* CaSO₄ (Pbcn): ML-r2SCAN formation energy from the elements -2.28 eV/atom
* ferroelectric orthorhombic ZrO₂(110) deposited on trigonal SrZn₂P₂(10-11): ML-r2SCAN+rVV10 with HSE06 band edges valence band step from the substrate to the film -3.61 eV
* crystalline ScPtN₂/a-Al₂O₃ interface: ML-r2SCAN (remark: a learned potential made the glass; this method failed a lab check) WF_eff 4.14 eV
* amorphous Ge22Ga16S62: ML-HSE06 (remark: a learned potential made the glass) estimated bandgap energy with band tails omitted 2.83 eV
* CuZn(110) on Ti-ended CaTiO3(010) (orthorhombic perovskite structure): ML-r2SCAN+rVV10 with HSE06 band edges ΦBn 0.42 eV
* Al₂Y₄La (R-3m): ML-r2SCAN plasma frequency 2.27 eV
* OsMo₂Ta₃(11-20) surface (P-3m1): ML-r2SCAN vacuum work function 4.66 eV
* CuZn2F6 (P21/c): ML-r2SCAN clamped-ion dielectric permittivity ε(∞) 2.54